Estimates, from a fitted model

Columns: ML-estimated c lattice parameter [nm]; ML-estimated Debye θ [K]; ML-estimated melting point [K]; ML-estimated thermal conductivity λ [W/(m K)]
CeAlSn<sub>0.91</sub>Ge<sub>0.09</sub> (I4<sub>1</sub>md) 1.580 317 1561 2.11
Mg2Y3Sb3O14 (R-3m) 1.422 549 1997 2.65
Sr<sub>2</sub>V<sub>2</sub>Bi<sub>2</sub>OF<sub>2</sub> (I4/mmm) 1.985 218 1471 1.68
Pr<sub>16</sub>Ru<sub>3</sub>Al<sub>10</sub> (P-62m) 0.762 214 1182 1.57
Zn<sub>0.3</sub>In<sub>0.7</sub>CuSe<sub>2</sub> (I-42d) 1.205 231 1195 2.95
Pt<sub>4</sub>Al<sub>0.92</sub>Te<sub>0.08</sub> (I4/mmm) 0.903 252 1689 17.1
LuInCu (P6<sub>3</sub>mc) 0.4271 257 1338 31.8
Tb2AlGe2 (P4/mbm) 0.4032 314 1695 12.9
Eu<sub>2</sub>MnO<sub>3</sub>F (I4/mmm) 1.236 346 1761 2.87
La3ZrP5 (P63/mcm) 0.775 317 2018 7.2
Sr2FeGe2O7 (P-421m) 0.539 375 1635 2.06
La<sub>5</sub>Cd<sub>3</sub> (I4/mcm) 0.844 153 1050 7.6
Sr<sub>0.9</sub>Ca<sub>0.1</sub>CuO<sub>2</sub> (P4/mmm) 0.4917 440 1620 4.05
Cu<sub>0.6511</sub>Ni<sub>0.1149</sub>Ag<sub>0.257</sub>In<sub>1.008</sub>Te<sub>1.969</sub> (I-42d) 1.375 183 945 1.43
Hf<sub>6</sub>Sb<sub>2</sub>Pd (P-62m) 0.3583 255 2195 11.1
Ba<sub>1.85</sub>Sr<sub>0.15</sub>SnO<sub>4</sub> (I4/mmm) 1.486 389 1967 2.40